Machine-learning estimates, not calculations

compound  space group  system  functional  remark  result
wurtzite aluminium nitride  P6₃mc, #186  (Clᵢ + S_N) complex  estimated HSE  -  association energy (Fermi level at the conduction band minimum, positive means attraction) 0.54 eV
wurtzite zinc monoxide  -  (P_O + Hf_Zn) complex  ML-estimated HSE  shallow levels aren't counted  (2+/+) double donor level above the valence band 0.45 eV
monoclinic zirconium(IV) oxide  P2₁/c, #14  (Oᵢ + As_Zr) complex  ML-HSE  shallow levels aren't counted  (+/−) transition level above the valence band 2.16 eV
boron monoarsenide  F4̄3m, #216  diffusion of interstitial N, zinc-blende, q = +3  estimated r²SCAN  -  migration barrier 1.48 eV
ZnSe  F-43m  F migration by the vacancy mechanism, zinc-blende, on Se's site, paired with a vacancy of Se, charge -1  ML-estimated HSE  -  migration barrier 2.43 eV
4H-carborundum  -  (Beᵢ + N_Si) complex  ML-HSE  -  association energy (N_Si′ + Beᵢ× → (N_Si–Beᵢ)′, positive means attraction) 2.36 eV
beta-trisilicon tetranitride  -  (Ta_Si + Ba_Si) complex  ML-predicted HSE  shallow levels aren't counted  (+/0) donor level above the valence band 1.46 eV
elemental silicon-I  -  (Mnᵢ + Sb_Si) complex  ML-estimated HSE  -  association energy (neutral defects, positive means attraction) 0.2 eV
disilicon dinitride oxide  Cmc2₁, #36  diffusion of interstitial S, orthorhombic, q = +1  ML-r²SCAN  -  migration barrier 0.72 eV
ceria (CeO2)  Fm-3m  Na on Ce's site next to a vacancy of O  ML-predicted HSE  shallow levels aren't counted  (2+/+) double donor level above the valence band 0.65 eV
monoclinic HfO2  P21/c  La on Hf's site next to interstitial O  estimated HSE  -  association energy (Fermi level at the host's own trapped hole's level, positive means attraction) 0.62 eV
alpha-Al2O3  R-3c  Li on Al's site next to interstitial Na  estimated HSE  -  association energy (Fermi level at the valence band maximum, positive means attraction) 0.07 eV
germanium  Fd3̄m, #227  diffusion of interstitial Ru, diamond-cubic, q = +2  estimated HSE  -  migration barrier 0.94 eV
cassiterite (tin(IV) oxide)  -  (La_Sn + Ga_Sn) complex  estimated HSE  shallow levels aren't counted  (+/0) donor level above the valence band 0.42 eV
zircon-type ZrSiO₄  -  (Cuᵢ + N_O) complex  ML-HSE  -  association energy (N_O•••• + Cuᵢ•• → (N_O–Cuᵢ)••••••, positive means attraction) -2.16 eV
c-diindium trioxide  -  (Se_O + N_O) complex  ML-HSE  shallow levels aren't counted  (+/−) transition level above the valence band 2.21 eV
beta-gallium sesquioxide  -  (V_Ga + C_O) complex  surrogate HSE  shallow levels aren't counted  (−/3−) transition level above the valence band 4.07 eV
strontium titanium trioxide  I4/mcm, #140  diffusion of interstitial N, tetragonal, q = +1  ML-estimated r²SCAN  -  migration barrier 1.18 eV
zinc-blende GaAs  F-43m  As on Ga's site next to Be on Ga's site  ML-estimated HSE  -  association energy (Fermi level at the conduction band minimum, positive means attraction) 0.07 eV
α-quartz SiO2  P3221  vacancy of O next to interstitial Fe  ML-predicted HSE  -  association energy (V_O× + Feᵢ× → (V_O–Feᵢ)×, positive means attraction) 0.63 eV
ordered Hf₀.₅Zr₀.₅O₂  Pc, #7  (Si_Zr + Li_Zr) complex, alloy in an ordered configuration  ML-predicted HSE  -  association energy (Li_Zr′ + Si_Zr× → (Li_Zr–Si_Zr)′, positive means attraction) 1.22 eV
wurtzite gallium mononitride  P6₃mc, #186  (Y_Ga + Mn_Ga) complex  ML-estimated HSE  shallow levels aren't counted  (0/−) acceptor level above the valence band 1.76 eV
alpha-quartz germanium(IV) oxide  -  (Na_Ge + N_O) complex  estimated HSE  shallow levels aren't counted  (+/0) donor level below the conduction band 3.58 eV
rhombohedral lanthanum aluminium oxide  R3̄c, #167  (Oᵢ + C_O) complex  surrogate HSE  -  association energy (C_O•• + Oᵢ× → (C_O–Oᵢ)••, positive means attraction) 3.42 eV
iridium  Fm3̄m, #225  migration of the In_Ir–V_Ir pair, fcc  surrogate r²SCAN  -  migration barrier 2.71 eV
hexagonal lanthanum sesquioxide  P3̄m1, #164  (Ta_La + Al_La) complex  ML-HSE  shallow levels aren't counted  (2+/0) transition level above the valence band 4.45 eV
CuAu-I ordered InGaAs2  P-4m2  Al on Ga's site next to Lu on Ga's site, an ordered alloy  estimated HSE  -  association energy (Al_Ga× + Lu_Ga× → (Al_Ga–Lu_Ga)×, positive means attraction) -0.01 eV
molybdenite (moly disulfide)  P6₃/mmc, #194  (Nᵢ + Cl_S) complex  estimated HSE  -  association energy (Cl_S• + Nᵢ• → (Cl_S–Nᵢ)••, positive means attraction) -0.24 eV
zinc-blende SiGe  F-43m  Sn on Si's site next to interstitial Co, an ordered alloy  ML-predicted HSE  shallow levels aren't counted  (+/0) donor level above the valence band 1 eV
2H-tungsten(IV) selenide  P6₃/mmc, #194  (P_Se + F_Se) complex  ML-predicted HSE  -  association energy (F_Se× + P_Se′ → (F_Se–P_Se)′, positive means attraction) 0.18 eV
BN  F-43m  Nb on B's site next to a vacancy of B  ML-estimated HSE  shallow levels aren't counted  (+/0) donor level above the valence band 1.94 eV
zinc-blende gallium monophosphide  F4̄3m, #216  (Zr_Ga + Sb_Ga) complex  ML-estimated HSE  shallow levels aren't counted  (+/0) donor level below the conduction band 0.47 eV